Estimates, from a fitted model

For each compound: ML-estimated melting temperature T_m [kelvins]; ML-estimated Debye characteristic temperature [K]; ML-estimated thermal conductivity [W/(m K)]; ML-estimated elastic modulus [gigapascals]
Ho8 Se22 Ta7 [Ccc2, No. 37] is 1786, 220, 1.2, 92
N1 Na1 S1 Se1 is 482, 210, 1.5, 23.7
Cl3 Tl1 is 437, 120, 0.77, 16.0
Pd1 Pt1 Sr1 [Pnma, No. 62] is 1773, 220, 29, 117
Cr0.9Fe0.1 is 1862, 570, 13, 282
B2 O9 Y4 is 2110, 540, 5.0, 170
Cd2Au is 762, 170, 100, 55
Cl6 Gd1 Rb3 is 1025, 170, 1.0, 21.5